Estimates, from a fitted model

# ML-estimated electrical resistivity [μΩ cm]
Ba<sub>6</sub>Ta<sub>4</sub>B<sub>5</sub>, 125
NiSbFe, 48.8
YbCdPd<sub>2</sub>, 18.3
SrSb<sub>3</sub>, 163
CrPd, 22.6
TiFeGe, 197
PtNi<sub>2</sub>Se<sub>4</sub>, 92
Cu<sub>4</sub>Nb<sub>2</sub>O, 48.2
Hg<sub>3</sub>Ir<sub>4</sub>Sn<sub>13</sub>, 77
Ir<sub>2</sub>Ga<sub>1.36</sub>In<sub>6.64</sub>Se, 203
Dy<sub>3</sub>SiN, 74
Cmcm BaNi5P3, 63
Nb<sub>5</sub>VPd, 47.4
SmLiSb<sub>2</sub>, 53
TiZrTaPtC4, 108
SrNi<sub>4</sub>P<sub>2</sub>, 52